Machine-learning estimates, not calculations

estimated HSE06 run on monoclinic ZrO2, Ru interstitial [+3] finished: energy barrier for diffusion (excluding formation) = 3.05 eV
estimated HSE06 run on hafnon, HfSiO4, nearest-neighbor pair of substitutional Sn on the Si sublattice and a Cu atom occupying a Si site finished: pair binding energy for a Fermi level at the conduction band's bottom = -1.41 eV
ML-estimated HSE06 run on crystalline InGaZnO4, with Ga and Zn ordered in rows, substitutional Mg on the Zn site adjacent to the Fe interstitial finished: association energy for Mg_Zn(0) + Fe_i(+2) → Mg_Zn–Fe_i(+2) = 0.04 eV
estimated HSE06 run on cubic ZnSe, first-neighbour pair formed by a single Mo atom replacing Zn and H at an interstitial site finished: binding energy (positive if they attract) (Mo_Zn(0) + H_i(+1) → Mo_Zn–H_i(+1)) = 0.6 eV
ML-predicted HSE06 run on θ-Al2O3, Zr substituting for Al adjacent to Y on the Al sublattice finished: charge-neutral pair binding energy = 0.26 eV
ML-predicted HSE06 run on rutile TiO2, nearest-neighbour pair of Be occupying one Ti site and an extra Co atom between lattice sites finished: binding energy evaluated at mid-gap = 0.92 eV
ML-predicted HSE06 run on 3C-SiC, complex of germanium replacing a silicon atom and a La_C substitution finished: binding energy (attraction positive) for Ge_Si(0) + La_C(-1) → Ge_Si–La_C(-1) = 0.06 eV
ML-r2SCAN run on rock-salt ZrN, Pd substituting Zr and migrating via a Zr vacancy finished: long-range migration barrier = 3.19 eV
ML-estimated HSE06 run on wurtzite GaN (P63mc), missing N atom next to interstitial F (remark: shallow levels aren't counted) finished: (+2/0) level measured from the valence band maximum = 1.19 eV
ML-predicted HSE06 run on In0.5Ga0.5As, with In and Ga in alternate (001) planes (the real alloy is mostly random), Fe_In-In_As complex finished: binding energy with the Fermi level at mid-gap = 1 eV
ML-predicted r2SCAN run on NiSi (Pnma), Zn_Si-V_Si pair, orthorhombic finished: energy barrier for diffusion (excluding formation) = 1.72 eV
ML-predicted r2SCAN run on SnO2, Mo atom at an interstitial site, q = +2, rutile finished: long-range migration barrier = 1.29 eV